Approximate values from a learned model for known or invented materials (not calculations).

Task: estimate the ML-r2SCAN+rVV10 result for NH4CsI2 (I41/amd).
Answer: average electron effective mass 0.3 m_e

Q: What does ML-DFT (r2SCAN) give for Rb4LaF7 (C2/m)?
A: The average electron effective mass is 0.6 m_e.

Q: What does ML-r2SCAN+rVV10 give for LiGaTeS (Cc)?
A: The average electron effective mass is 0.5 m_e.

Task: estimate the ML-DFT (r2SCAN) result for Cu3GeO4 (C2/m).
Answer: average electron effective mass 2.7 m_e

Q: What does ML-DFT (r2SCAN) give for SrZnBiH (P3m1)?
A: The average electron effective mass is 0.10 m_e.

Task: estimate the ML-r2SCAN+U result for C$_3$O(PO$_4$)$_3$ (P2$_1$/m).
Answer: average electron effective mass 16 m_e

Task: estimate the ML-r2SCAN, without spin-orbit coupling, over all directions result for NaCaBiWO6 (Pna21).
Answer: average electron effective mass 2.3 m_e

Task: estimate the ML-r2SCAN+rVV10 result for Mn$_3$VS$_4$ (Pm-3m).
Answer: average electron effective mass 1.3 m_e

Q: What does ML-r2SCAN+rVV10 give for CsRbWS$_4$ (P2$_1$/m)?
A: The average electron effective mass is 1.6 m_e.

Q: What does ML-r2SCAN+rVV10 give for NaSrY$_2$PbBr$_{11}$ (C2/m)?
A: The average electron effective mass is 1.9 m_e.

Task: estimate the ML-r2SCAN+U result for BaNiInO$_4$ (P2$_1$).
Answer: average electron effective mass 4 m_e

Task: estimate the ML-DFT (r2SCAN) result for CuMg(TeO3)2 (C2/m).
Answer: average electron effective mass 11 m_e